Surrogate-model predictions

compound; method; work of separation per unit area [J/m²]
I4/mcm Ta2Ni(211) on I41/amd WB(112); surrogate r2SCAN+rVV10; 5.7